ML estimates for real and hypothetical materials (not first-principles results).

ML-r²SCAN run on Th₉Cu₄Sn₂Se₃S₁₂ (0001) in #187 finished: adsorption energy E_ads of H at the r2SCAN level = -0.20 eV
an ML model of the study of adsorption in HSE06 (starting from r²SCAN's structures) run on KBaIr₃Ge₃ (0 0 1) in #129 finished: HSE06 adsorption energy of O = 0.35 eV
ML-RPBE run on Cu5Zn3 in Cmmm, (041) surface finished: ΔE_OH* (RPBE) = 0.08 eV
ML-r²SCAN run on ThTi₄Ag (1 1 0) in #216 finished: adsorption energy E_ads of S at the r2SCAN level = -3.88 eV
ML-RPBE run on Mg₆Co₆IBr₂ (202̄1) in #187 finished: Ead of S using RPBE = -1.54 eV
an ML model of the study of adsorption in HSE06 (starting from r²SCAN's structures) run on PdS₂As (0 0 1) in #99 finished: HSE06 adsorption energy of H = 0.03 eV
ML-RPBE run on Ni₂Pt₃Cu (0 1 0) in #56 finished: Ead of N using RPBE = 0.46 eV
ML-RPBE run on Nb₆IrSb (2 1 0) in #200 finished: ΔE_CO* (RPBE) = -2.24 eV
ML-RPBE run on Li2ThSn2 in I4/mmm, (001) surface finished: ΔE_OH* (RPBE) = -1.61 eV
ML-RPBE run on Mg₃Se₂ (101̄0) in #155 finished: ΔE_NH* (RPBE) = -0.63 eV
ML-r²SCAN run on Sr₅Pd₃ (1 1 0) in #12 finished: adsorption energy E_ads of O at the r2SCAN level = -2.34 eV
an ML model of the study of adsorption in HSE06+D4 (starting from r²SCAN's structures) run on Li₈GeO₃N₂ (0 1 0) in #5 finished: N* adsorption energy ΔE_ads (hybrid DFT, HSE06+D4) = 1.56 eV
ML-r²SCAN run on NiAu (1 0 1) in #123 finished: OH adsorption energy (r2SCAN) = 0.10 eV
an ML model of the study of adsorption in HSE06 (starting from r²SCAN's structures) run on Ba₂As₂O₇ (0 1 0) in #2 finished: E_ads of NH₃ (HSE06) = -0.79 eV
ML-RPBE run on Sn₆ON₇ (112̄3) in #160 finished: Ead of N using RPBE = 1.27 eV
ML-RPBE run on Fe₄SnSb (112̄1) in #189 finished: Ead of H using RPBE = -0.55 eV
an ML model of the study of adsorption in HSE06 (starting from r²SCAN's structures) run on ordered GaSb₀.₅As₀.₅ (1 0 2) in #122 finished: HSE06 adsorption energy of O = 0.97 eV
ML-r²SCAN run on LaTi₃CuRe₃ (0 0 1) in #8 finished: adsorption energy E_ads of H at the r2SCAN level = -0.82 eV
ML-r²SCAN run on ZrPdP (1 0 0) in #216 finished: CO adsorption energy (r2SCAN) = -1.18 eV
ML-r²SCAN run on LaPd3Ga4 in P4/mmm, (100) surface finished: adsorption energy E_ads of O at the r2SCAN level = -1.56 eV
ML-RPBE run on NbPd5Te2 in I4/mmm, (102) surface finished: Ead of H using RPBE = -0.23 eV
ML-RPBE run on Hf₄AlGeN₂ (101̄1) in #187 finished: Ead of N using RPBE = -1.98 eV
ML-r²SCAN run on Ta₄Fe₃ (0001) in #191 finished: CO adsorption energy (r2SCAN) = -2.68 eV
ML-RPBE run on VCoP in Pnma, (100) surface finished: Ead of O using RPBE = -1.42 eV
an ML model of the study of adsorption in HSE06+D4 (starting from r²SCAN's structures) run on Y₂Pt₄In₃ (0 2 1) in #64 finished: S* adsorption energy ΔE_ads (hybrid DFT, HSE06+D4) = -2.24 eV
ML-RPBE run on Al₂GeTe (1 1 0) in #122 finished: Ead of H using RPBE = 0.06 eV
ML-RPBE run on Ca4SnGeAu2 in Fm-3m, (211) surface finished: ΔE_CH₃* (RPBE) = 0.59 eV
an ML model of the study of adsorption in HSE06+D4 (starting from r²SCAN's structures) run on WAlSi in Cmcm, (010) surface finished: O* adsorption energy ΔE_ads (hybrid DFT, HSE06+D4) = -1.14 eV
ML-r²SCAN run on Ac3Te2 in R-3m, (01-15) surface finished: adsorption energy E_ads of N at the r2SCAN level = -2.46 eV
ML-BEEF-vdW, on RPBE's structures run on IrNi₂ (1 2 1) in #71 finished: energy of adsorption Ead of oxygen at the BEEF-vdW level = 0.29 eV
ML-RPBE run on Tl₄SiTe₄ (2 1 0) in #55 finished: Ead of N using RPBE = 1.59 eV
ML-RPBE run on Zr₂Pt₃Al₅ (1 0 0) in #140 finished: ΔE_CO* (RPBE) = -1.58 eV